At the ML-DFT-r2SCAN level, RbF·H2O in Pmma shows an effective mass of a hole (m*_h) of 10 m0.

According to ML-r2SCAN with HSE06 band edges, the point defect Hf(Y) in yttrium fluoride (YF3) in Pnma (in the growth that favours it most) (remark: further charges may be stable) has a midgap formation energy of -1.6 eV.

According to ML-DFT-r2SCAN, copper aluminum fluoride (Cu3AlF6) in Fmmm has an effective mass of a hole (m*_h) of 11 m0.

At the ML-r2SCAN+rVV10 level, amorphous Hf63Pb37 oxide (remark: a learned potential made the glass) shows a mass per unit volume of 8.9 g/cc.

According to ML-r2SCAN+U, Li3Lu2(PO4)3 in P21/c has an effective mass of a hole (m*_h) of 12 m0.

At the ML-DFT-r2SCAN level, Sc4Ni2PdZn in R-3m shows a modulus of elasticity in shear of 45 GPa.

At the ML-DFT-r2SCAN level, a (11-20) slab of cesium nickel rhodium oxide (CsNi2Rh2O8) in P3m1 shows a work function φ of 5.3 eV.

At the ML-r2SCAN with HSE06 band edges level, the point defect N(O) in lanthanum niobium oxide (LaNb7O12) in P21/c (in the growth that favours it most) (remark: further charges may be stable) shows a midgap formation energy of 0.7 eV.

At the ML model of the study of a defect (r2SCAN, against HSE06's band edges) level, the point defect N(Se) in Cu3PSe4 in Pmn21 (remark: further charges may be stable) shows an E_f(defect) at E_F = (E_V + E_C)/2 for the most favorable chemical potentials of 1.8 eV.

According to ML-DFT-r2SCAN, Ag3HSe2O8 in C2/m has a predicted bandgap of 1.3 eV.

At the ML-r2SCAN with HSE06 band edges level, a ZrPd3 contact to Si(110), with interfacial Sc (remark: this method failed a lab check) shows an electron Schottky barrier of 0.5 eV.

At the ML-DFT-r2SCAN level, a (110)-oriented intermetallic Fe3Ag surface in Fm-3m shows a H adsorption energy (r2SCAN) of -0.6 eV.

At the ML-DFT-r2SCAN level, platinum boride (Pt2B3) in P63/mmc shows an α_V/3 at 300 K of 8 ×10⁻⁶ K⁻¹.

At the ML-DFT-r2SCAN level, Tb on BP(110) shows a specific interfacial energy of -1.7 J m⁻².

At the ML-PBE0 level, C on N's site in BN in P63/mmc (remark: further charges may be stable) shows a (+1/0) thermodynamic transition level above the valence band edge of 0.4 eV.

According to ML-r2SCAN with HSE06 band edges, a RhSn2 contact to Si(111) (remark: this method failed a lab check) has an electron Schottky barrier of 0.7 eV.